Estimated by a model fitted to DFT

Compound & Symmetry & Case & Functional & Remark & Result \\
\hline
α-quartz SiO2 & P3221 & 1NN complex of a single Sb atom replacing Si with Cu at an interstitial site & ML-predicted HSE06 & shallow levels aren't counted & transition level above valence band (+3/+2) 0.54 eV \\
diamond cubic Si & - & Pd on Si's site next to interstitial Cl & estimated HSE06 & shallow levels aren't counted & position of the 0/-1 level above the VBM 0.98 eV \\
wurtzite GaN & - & nearest-neighbour configuration of one Sn atom in place of a host Ga atom and substitutional Li on the Ga site & estimated HSE06 & shallow levels aren't counted & (0/-1) level measured from the valence band maximum 0.79 eV \\
alpha-Al2O3 & - & nearest-neighbour pair of a single Mn interstitial and the Cl_i defect & ML-HSE06 & shallow levels aren't counted & E(+4/+3) − E_VBM 1.23 eV \\
beta-Si3N4 & P63/m & complex of the Li-on-Si substitution and a single Si atom replacing N at nearest-neighbour separation & ML-HSE06 & shallow levels aren't counted & ε(-1/-2) referenced to the valence band edge 3.58 eV \\
diamond & - & extra Co atom between lattice sites adjacent to a single H interstitial & ML-estimated HSE06 & shallow levels aren't counted & thermodynamic charge transition level (+1/0) from the valence band 1.98 eV \\
orthorhombic Si2N2O & - & first-neighbour pair formed by a vacant Si site and the Co interstitial & surrogate HSE06 & shallow levels aren't counted & transition level above valence band (+1/0) 1.92 eV \\
h-BN & - & Ga on B's site next to Nb on B's site & surrogate HSE06 & shallow levels aren't counted & 0/-1 ionization level above the VBM 4.59 eV \\
3C-SiC & - & Bi_C-S_C pair & ML-predicted HSE06 & shallow levels aren't counted & ε(+3/+2) referenced to the valence band edge 1.39 eV \\
zinc-blende InP & - & Fe-on-In substitution immediately neighbouring substitutional Si on the In site & estimated HSE06 & shallow levels aren't counted & +1/0 level relative to the VBM 0.42 eV \\
rutile SnO2 & P42/mnm & F at an interstitial site adjacent to one Cl atom in place of a host O atom & ML-estimated HSE06 & shallow levels aren't counted & +1/0 thermodynamic level (from VBM) 0.72 eV \\
Hf0.5Zr0.5O2 in hafnia's polar orthorhombic form, with Hf and Zr in alternate (001) planes & - & vacancy of O next to interstitial F & ML-estimated HSE06 & shallow levels aren't counted & E(+1/0) − E_VBM 4.22 eV \\